Provenance: each value below was estimated by a machine-learned model emulating the named method, and none was calculated or measured. Some random noise has been added.

In the surrogate r²SCAN description of the B_i defect located at the Si(110)/AuSn boundary (remark: an idealized interface), the interfacial segregation energy (energy at the preferred interface site, taking the semiconductor interior as zero) is -2.74 eV.
We consider a substitutional C atom at the boundary between Si(100) and a film of PdGe (remark: an idealized interface), for which the surrogate r²SCAN dopant segregation energy is about -0.7 eV.
For a system consisting of an extra Na atom between lattice sites in the interfacial region of Nb (bcc)/SiGe(100) (remark: an idealized interface), the surrogate r²SCAN segregation energy (energy change on moving the dopant from inside the semiconductor to its most stable interface site) is -1.1 eV.
System: a substitutional Al atom at the buried interface of Eu-covered Si(100) (remark: an idealized interface); functional: surrogate r²SCAN; segregation energy (negative when the best interface site is more stable than a site inside the semiconductor): -1.1 eV.
Based on surrogate r²SCAN, the dopant segregation energy for one Mn atom in an interstitial position in the interfacial region of In (body-centred tetragonal)/Ge(110) (remark: an idealized interface) is estimated at about -2.26 eV.
The predicted interface segregation energy (referenced to the dopant inside the semiconductor, negative if the best interface site attracts it) for a single Sb atom replacing Si at the buried interface of V3Si-covered SiGe(110) (remark: an idealized interface), using surrogate r²SCAN, is -1.2 eV.
Checked the surrogate r²SCAN dopant segregation energy (best interface site relative to the semiconductor interior, negative if the interface is preferred) for the PdGa5/Si(100) interface with a single O interstitial (remark: an idealized interface) and got about -0.9 eV.
For interstitial N at the junction of TaPt2 and Si(100) (remark: an idealized interface), we find the surrogate r²SCAN solute segregation energy (energy with the dopant at its preferred interface site less that with it in the semiconductor) to be about -2.0 eV.
For the interfacial dopant segregation energy of Sb substituting for Ge where a-TiZrO4 meets Ge(100) (remark: an idealized interface; a learned potential made the glass), surrogate r²SCAN yields -0.8 eV.
For substitutional B on the Ge site located at the Ge(100)/alpha-FeSi2 boundary (remark: an idealized interface), the interfacial segregation energy (energy at the preferred interface site, taking the semiconductor interior as zero) expected from surrogate r²SCAN is about -1.23 eV.
Based on surrogate r²SCAN, the best-site segregation energy (interface minus semiconductor interior) for the Nb_i defect placed at the WC (WC type)-on-Si(111) interface (remark: an idealized interface) is estimated at -2.82 eV.
With the surrogate r²SCAN functional, the interface segregation energy (referenced to the dopant inside the semiconductor, negative if the best interface site attracts it) for Ga on the Si sublattice at the Si(110) face beneath a layer of Be (hcp) (remark: an idealized interface) works out to -1.1 eV.
In the surrogate r²SCAN description of Sb on the Si sublattice at the Si(100) face beneath a layer of ZrGe2 (C49) (remark: an idealized interface), the segregation energy (dopant energy at the best interface site minus that inside the semiconductor) is -0.6 eV.
Our surrogate r²SCAN estimate of the interface segregation energy (referenced to the dopant inside the semiconductor, negative if the best interface site attracts it) for interstitial Al at the WSi2 (MoSi2 type)/Si(100) interface (remark: an idealized interface) is about -2.2 eV.
Result for the N-on-Ge substitution at an interface site in the Hf (hcp)/Ge(110) stack (remark: an idealized interface), surrogate r²SCAN level, best-site segregation energy: about -4.3 eV.
Next is an extra F atom between lattice sites at the buried interface of Ga-covered Si(110) (remark: an idealized interface), where surrogate r²SCAN puts the bulk-to-interface segregation energy at about -1.7 eV.
Method: surrogate r²SCAN; property: best-site segregation energy; structure: a single Mo interstitial at the interface that Ge(111) forms with NiSi2 (remark: an idealized interface); value: -3.9 eV.
Turning to a single B interstitial at the junction of VSi2 and Si(110) (remark: an idealized interface), the surrogate r²SCAN bulk-to-interface segregation energy amounts to about -3.5 eV.
